Estimates, from a fitted model

# ML-estimated band gap [eV]; ML-estimated high-frequency dielectric constant
Ag2CsAs3Se6 1.69 7.9
Zn1.8Cd1.2P2 1.04 13
Ag2Mn3Cs3SbS7 2.08 5.1
Zr1.86CuS2.8Te1.2 0.69 12
ZnCd0.94Ba0.06S2 2.89 5.1
Ga0.98In0.02Sb 0.67 14
Ga0.03In0.97As 0.43 12
Ge2Sb2SeS4 1.51 11
orthorhombic Ti3YN5 (No. 19) 1.11 11
RbMg2V4BrO15 2.66 3.4
W0.98Co0.02S2 2.04 11
Sr2LaSi3NiN7 2.75 4.9
CsSn0.76Pb0.24I3 1.29 6.8
Pt4Bi4Hf3 0.43 19
CsMgBr1.66Cl1.34 (Pnma) 7.09 2.8
K5LiN2O4 2.23 2.6
SnCu2BaO2Se2 1.73 6.3
AgCuGe2S4 1.98 7.8
Mn0.6Co0.4Se 1.26 10
GaSe0.1Te0.9 1.57 9
AgGaSe4Ni2 0.88 11
CGe 2.58 7.3
SrFe2Ge2O8 2.55 3.5
Cd4Lu2Li6Si3S16 3.46 4.7
LaPb0.05Cu0.95O3 0.63 12
Na2SiTeO6 4.47 2.8
HgTe0.9Se0.1Br 1.87 7.3
Ba2ZnSe0.18S2.82 3.06 5.1
Te2Mo3Se7F10 1.87 5.2
Cd0.475Hg0.025In2.25Ag0.25Te4 0.74 9
ordered K1.5Li0.5O 3.31 2.8
ZnO0.4Se0.6 2.32 5.5